La6AsS5 (C2/m) by ML-r2SCAN+rVV10 -> minimum unscreened plasma energy over polarizations 4.75 eV